Estimated by a model fitted to DFT

Within ML-predicted r2SCAN+rVV10, P6/mmm NdGa2(0001) on Pmmn TaNi3(001) is found to have a work of separation of 3.4 J/m^2.